- AlSb2S2Cl4 (P2/m): ML-r2SCAN+rVV10 predicted direct band gap 1.30 eV